Machine-learning estimates, not calculations

ML-predicted r2SCAN+rVV10 predicts that lanthanum(111) in contact with tantalum disilicide (0001) (C40 type) (remark: this method has passed no lab check, and failed one on pairs that react) has a work of separation of 3 J/m².
ML-predicted r2SCAN+rVV10 gives I-4 Zr3Te(100) on a P4/nmm bismuth oxyiodide (001) substrate (remark: this method failed a lab check: work of separation) a work of separation of 0.9 J/m².
ML-predicted r2SCAN+rVV10 predicts that I41/amd tungsten monoboride (001) on a P63/mmc technetium(10-10) substrate has a work of separation of 5.4 J/m².
ML-predicted r2SCAN+rVV10 predicts that sodium(110) in contact with niobium carbide (001) (rock salt type) (remark: this method has passed no lab check, and failed one on pairs that react) has a work of separation of 0.9 J/m².
ML-predicted r2SCAN+rVV10 predicts that Pm-3n niobium-tin(111) on a Pm-3m TiTc(110) substrate has a work of separation of 4.1 J/m².
ML-predicted r2SCAN+rVV10 predicts that Pm-3m MgAu(100) on Pnma Pt2Ge3(100) has a work of separation of 2.6 J/m².
ML-predicted r2SCAN+rVV10 predicts that I41/amd Sn(101) on P63/mmc Pt2Si3(0001) has a work of separation of 2 J/m².
ML-predicted r2SCAN+rVV10 predicts that Pm-3m SrTl(100) on a P63mc molybdenum mononitride (10-10) substrate has a work of separation of 2 J/m².